a-Ca₀.₇Ti₀.₃O₁.₃/SiGe was studied in ML-r2SCAN with hybrid band edges (remark: a learned potential made the glass; this method failed a lab check), where its conduction band offset (CBO, barrier for electrons) equals 1.80 eV.

Within ML-r2SCAN with hybrid band edges, a-Ta₀.₈Zr₀.₂O₂.₄/monolayer WS₂ (remark: a learned potential made the glass; this method failed a lab check) is found to have a conduction band offset (CBO, barrier for electrons) of 0.76 eV.

Within ML-r2SCAN with hybrid band edges, amorphous Tb2Zr2O7 on GaN (remark: a learned potential made the glass; this method failed a lab check; 4f levels left out) is found to have a conduction band offset (CBO, barrier for electrons) of 1.46 eV.

Within ML-r2SCAN with hybrid band edges, a-B₀.₇La₀.₃O₁.₅/SiGe₃ (remark: a learned potential made the glass; this method failed a lab check) is found to have a conduction band offset (CBO, barrier for electrons) of 3.52 eV.

Within ML-r2SCAN with hybrid band edges, a-Ho₀.₆Sc₀.₄O₁.₅/Ge (remark: a learned potential made the glass; this method failed a lab check; 4f levels left out) is found to have a conduction band offset (CBO, barrier for electrons) of 2.67 eV.

a-Al₀.₇P₀.₃O₁.₃₁N₀.₃₃/InAlAs₂ was studied in ML-r2SCAN with hybrid band edges (remark: a learned potential made the glass; this method failed a lab check), where its conduction band offset (CBO, barrier for electrons) equals 2.43 eV.

a-Ga₀.₆Hf₀.₄O₁.₄₆N₀.₁₆/monolayer WS₂ was studied in ML-r2SCAN with hybrid band edges (remark: a learned potential made the glass; this method failed a lab check), where its conduction band offset (CBO, barrier for electrons) equals 0.84 eV.

Within ML-r2SCAN with hybrid band edges, a-Si₀.₆Mg₀.₄O₁.₁₆N₀.₂₉/4H-SiC (remark: a learned potential made the glass; this method failed a lab check) is found to have a conduction band offset (CBO, barrier for electrons) of 1.79 eV.

a-Si₀.₈Ti₀.₂O₂/Ga₂AsP was studied in ML-r2SCAN with hybrid band edges (remark: a learned potential made the glass; this method failed a lab check), where its conduction band offset (CBO, barrier for electrons) equals 1.89 eV.

Within ML-r2SCAN with hybrid band edges, a-Al₀.₈Mg₀.₂O₁.₄/4H-SiC (remark: a learned potential made the glass; this method failed a lab check) is found to have a conduction band offset (CBO, barrier for electrons) of 0.84 eV.

Within ML-r2SCAN with hybrid band edges, a-Ti₀.₉Al₀.₁O₁.₉₅/monolayer MoSe₂ (remark: a learned potential made the glass; this method failed a lab check) is found to have a conduction band offset (CBO, barrier for electrons) of 0.05 eV.

Within ML-r2SCAN with hybrid band edges, a-Al₀.₉Dy₀.₁O₁.₅/GaN (remark: a learned potential made the glass; this method failed a lab check; 4f levels left out) is found to have a conduction band offset (CBO, barrier for electrons) of 2.45 eV.

Within ML-r2SCAN with hybrid band edges, a-Zr₀.₆P₀.₄O₁.₈/InAs (remark: a learned potential made the glass; this method failed a lab check) is found to have a conduction band offset (CBO, barrier for electrons) of 3.66 eV.

Within ML-r2SCAN with hybrid band edges, a-Nb₀.₆Hf₀.₄O₂.₃/monolayer MoTe₂ (remark: a learned potential made the glass; this method failed a lab check) is found to have a conduction band offset (CBO, barrier for electrons) of 0.21 eV.

a-BaCaO₂/Si was studied in ML-r2SCAN with hybrid band edges (remark: a learned potential made the glass; this method failed a lab check), where its conduction band offset (CBO, barrier for electrons) equals 0.89 eV.

Within ML-r2SCAN with hybrid band edges, a-Be₀.₇Y₀.₃O₁.₁₅/monolayer WSe₂ (remark: a learned potential made the glass; this method failed a lab check) is found to have a conduction band offset (CBO, barrier for electrons) of 2.89 eV.

Within ML-r2SCAN with hybrid band edges, amorphous Hf0.8P0.2O1.9 on GaN (remark: a learned potential made the glass; this method failed a lab check) is found to have a conduction band offset (CBO, barrier for electrons) of 2.42 eV.

a-LuO₁.₂₉N₀.₁₄/4H-SiC was studied in ML-r2SCAN with hybrid band edges (remark: a learned potential made the glass; this method failed a lab check), where its conduction band offset (CBO, barrier for electrons) equals -0.09 eV.

Within ML-r2SCAN with hybrid band edges, amorphous SnZnO3 on GaN (remark: a learned potential made the glass; this method failed a lab check) is found to have a conduction band offset (CBO, barrier for electrons) of -1.07 eV.

Within ML-r2SCAN with hybrid band edges, a-Al₀.₇P₀.₃O₁.₅/GaN (remark: a learned potential made the glass; this method failed a lab check) is found to have a conduction band offset (CBO, barrier for electrons) of 3.57 eV.

a-TaO₁.₅₂N₀.₆₅/SiGe was studied in ML-r2SCAN with hybrid band edges (remark: a learned potential made the glass; this method failed a lab check), where its conduction band offset (CBO, barrier for electrons) equals 0.53 eV.

Within ML-r2SCAN with hybrid band edges, amorphous Zr0.6Ta0.4O2.2 on InP (remark: a learned potential made the glass; this method failed a lab check) is found to have a conduction band offset (CBO, barrier for electrons) of 2.01 eV.

Within ML-r2SCAN with hybrid band edges, amorphous La0.8Ta0.2O1.7 on 4H-SiC (remark: a learned potential made the glass; this method failed a lab check) is found to have a conduction band offset (CBO, barrier for electrons) of 0.34 eV.

Within ML-r2SCAN with hybrid band edges, a-Zr₀.₆Al₀.₄O₁.₈/InAs (remark: a learned potential made the glass; this method failed a lab check) is found to have a conduction band offset (CBO, barrier for electrons) of 3.21 eV.

a-Si₀.₈Hf₀.₂O₂/monolayer MoTe₂ was studied in ML-r2SCAN with hybrid band edges (remark: a learned potential made the glass; this method failed a lab check), where its conduction band offset (CBO, barrier for electrons) equals 2.29 eV.

a-Ti₀.₆Hf₀.₄O₂/GaN was studied in ML-r2SCAN with hybrid band edges (remark: a learned potential made the glass; this method failed a lab check), where its conduction band offset (CBO, barrier for electrons) equals 0.90 eV.

a-Nb₀.₇Ti₀.₃Se₂.₃₅/GaN was studied in ML-r2SCAN with hybrid band edges (remark: a learned potential made the glass; this method failed a lab check), where its conduction band offset (CBO, barrier for electrons) equals 0.80 eV.

a-Y₀.₈Zr₀.₂O₁.₆/monolayer MoSe₂ was studied in ML-r2SCAN with hybrid band edges (remark: a learned potential made the glass; this method failed a lab check), where its conduction band offset (CBO, barrier for electrons) equals 2.92 eV.

a-Al₀.₉In₀.₁O₀.₉₁N₀.₃₉/GaN was studied in ML-r2SCAN with hybrid band edges (remark: a learned potential made the glass; this method failed a lab check), where its conduction band offset (CBO, barrier for electrons) equals 0.96 eV.

a-Y₀.₆Nb₀.₄O₁.₁₆N₀.₅/Ge was studied in ML-r2SCAN with hybrid band edges (remark: a learned potential made the glass; this method failed a lab check), where its conduction band offset (CBO, barrier for electrons) equals 1.47 eV.

a-Al₀.₅Sn₀.₅O₁.₅N₀.₁₇/GaAs was studied in ML-r2SCAN with hybrid band edges (remark: a learned potential made the glass; this method failed a lab check), where its conduction band offset (CBO, barrier for electrons) equals -0.16 eV.

Within ML-r2SCAN with hybrid band edges, amorphous Ca0.8Hf0.2O1.2 on InGaP2 (remark: a learned potential made the glass; this method failed a lab check) is found to have a conduction band offset (CBO, barrier for electrons) of 1.53 eV.